Estimates, from a fitted model

For each compound: ML-estimated C44 [GPa]; ML-estimated Debye temperature [kelvins]; ML-estimated ΔH_f [eV/atom]
CeFeGa, 32, 238, -0.44
SiH$_{4}$, 1.3, 221, 0.03
RbTaS3, 14, 195, -1.28
OsSr$_{2}$O$_{4}$, 62, 404, -2.36
CdBrI, 7.3, 132, -0.88
Al$_{0.8}$Ni$_{6.32}$W$_{0.748}$N$_{0.132}$, 130, 413, -0.20
Sm$_{3}$Dy$_{2}$K$_{3}$S$_{2}$F$_{14}$, 30, 314, -3.75
Ti$_{0.9}$Ag$_{0.1}$, 55, 361, -0.02